# Properties predicted by machine learning for known or invented materials (not simulated directly)

Sc₂O₃ [Pbca], (001) surface, from the bulk band edges; ML-HSE06; ionization potential 7.4 eV
C₈H₄Cu₃IN₈ [C2/m]; ML-r2SCAN+rVV10; hole mass 5 m_e
Cd2Ge2AsP3 [C2], interstitial Mg; an ML model of the study of a defect (r2SCAN, against HSE06's band edges) (remark: further charges may be stable); defect's formation energy in mid-gap, under the growth that favours it 2.3 eV
cubic NbRuSb(110) on trigonal BaMg₂Bi₂(0001); ML-r2SCAN+rVV10 with HSE06 band edges; valence offset (film less substrate) -0.2 eV
SrAu₃Si₅ [Cmcm]; ML-r2SCAN; resistivity at 300 K 43 μΩ cm
Ba₂La₂NbP₅ [I4/mmm]; ML-r2SCAN; formation energy -1.3 eV per atom
Hf₂Co [Cmcm]; ML-r2SCAN; plasma frequency 3.2 eV
74ZnO-20SnO₂-6SiO₂ glass (mol%); ML-r2SCAN+rVV10 (remark: a learned potential made the glass); Young's modulus 101 GPa
Ta₂Nb₃Ga [R3̄m]; ML-r2SCAN; plasma frequency 4.1 eV
Sr₂Pt₃O₈ [P2/c]; ML-r2SCAN; static dielectric constant 10
orthorhombic AlInN₂(010) [wurtzite (10-10)] contacted by trigonal Sb₂Te(0001); ML-r2SCAN+rVV10 with HSE06 band edges (remark: this method failed a lab check); electron barrier 0.7 eV
Li3Sc2NpSe6 [C2/m]; ML-r2SCAN; mean lattice thermal conductivity with one isotope of each element at 300 K by the Boltzmann equation in r2SCAN 2.2 W/(m K)